Q: What does ML-r2SCAN give for CuPt4Ca2Ge3 (P-4m2)?
A: The bulk modulus is 123 GPa.

Q: What does ML-r2SCAN give for Rb2AlH4 (P212121)?
A: The bulk modulus is 13 GPa.

Q: What does ML-r2SCAN give for Ir11Ni4Ga10V3 (Pmmm)?
A: The bulk modulus is 234 GPa.

Task: estimate the ML-r2SCAN result for Y2Ni3Sn5 (Cmc21).
Answer: bulk modulus 96 GPa

Task: estimate the ML-r2SCAN result for Zr2Ag3Zn (Cmmm).
Answer: bulk modulus 111 GPa

Task: estimate the ML-r2SCAN+rVV10 result for Zr2ZnBiAs (P-1).
Answer: bulk modulus 102 GPa

Q: What does ML-r2SCAN give for CuZrP2 (P4/nmm)?
A: The bulk modulus is 141 GPa.

Task: estimate the ML-r2SCAN result for VCrB3 (Cmcm).
Answer: bulk modulus 263 GPa